Machine-learning estimates, not calculations

With ML-predicted r2SCAN+rVV10, we obtain for chromium aluminum carbide (0001) [P63/mmc]/MgB9N(0001) [R-3m] (remark: this method failed a lab check: work of separation) a work of separation of 4.94 J m-2.

With ML-predicted r2SCAN+rVV10, we obtain for AlInAs2(001) [P-4m2] [zincblende (100)]/AgLaOS(001) [P4/nmm] a work of separation of 1.73 J m-2.

With ML-predicted r2SCAN+rVV10, we obtain for yttrium dodecaboride (111) [Fm-3m]/calcium(100) [Fm-3m] a work of separation of 2.95 J m-2.

With ML-predicted r2SCAN+rVV10, we obtain for LaMg(100) [Pm-3m]/barium metaniobate (001) [C2221] (remark: this method failed a lab check: work of separation) a work of separation of 2.59 J m-2.